Calculated results with some random noise added

| Formula | Space group | Case | Theory | Remark | Result |
|---|---|---|---|---|---|
| wurtzite gallium mononitride | - | sulfur–carbon defect pair (S_N–C_N) | approximate HSE | - | binding energy of the complex (positive = bound) for (C_N–S_N)^{+1} from C_N^{0} + S_N^{+1} 0.07 eV |
| 2H-moly disulfide | - | tungsten–fluorine defect pair (W_Mo–F_S) | approximate HSE | - | binding energy of the complex (positive = bound) for (F_S–W_Mo)^{+1} from F_S^{+1} + W_Mo^{0} 0.01 eV |
| bixbyite In2O3 | Ia-3 | Sn on In's site next to Zr on In's site | approximate HSE | - | binding energy of the complex (positive = bound) for neutral defects -0.06 eV |
| α-quartz germanium(IV) oxide | P3_121, no. 152 | diffusion of interstitial zinc, +2 charge state | approximate r²SCAN | - | migration energy barrier along the [0 0 1] direction 0.44 eV |
| monoclinic zirconium(IV) oxide | - | chlorine–carbon defect pair (Cl_O–C_O) | approximate HSE | a level of C_O–Cl_O may be missing | binding energy of the complex (positive = bound) for neutral defects 2.19 eV |
| magnesium monoxide | Fm-3m, no. 225 | aluminum–aluminum defect pair (Al_Mg–Al_Mg) | approximate HSE | - | binding energy of the complex (positive = bound) for neutral defects -0.73 eV |
| HfZrO4 | Pc | Mg on Hf's site next to Si on Hf's site, an ordered alloy | approximate HSE | the host may rearrange around Mg_Hf–Si_Hf(+1); a lower state of Mg_Hf–Si_Hf(+1) may be missing; the host may rearrange around Mg_Hf–Si_Hf(0) | donor level (0/+1) above Ev 0.49 eV |
| 4H-carborundum | - | sulfur–phosphorus defect pair (S_C–P_C) | approximate HSE | - | triple donor level (+2/+3) below Ec 1.57 eV |
| zinc-blende boron nitride | F-43m, no. 216 | diffusion of interstitial nickel, +2 charge state, unpaired electrons: 2 | approximate r²SCAN | - | energy barrier for three-dimensional migration 0.77 eV |
| α-quartz SiO2 | P3221 | Al on Si's site next to interstitial Cu | approximate HSE | - | binding energy of the complex (positive = bound) for (Al_Si–Cu_i)^{0} from Al_Si^{-1} + Cu_i^{+1} 1.46 eV |
| o-hafnium(IV) oxide | Pca2_1, no. 29 | yttrium–scandium defect pair (Y_Hf–Sc_Hf) | approximate HSE | - | binding energy of the complex (positive = bound) for Fermi level at the conduction band minimum -0.07 eV |
| zinc-blende gallium(III) antimonide | F-43m, no. 216 | tellurium–silicon defect pair (Te_Sb–Si_Sb) | approximate HSE | - | binding energy of the complex (positive = bound) for neutral defects 1.01 eV |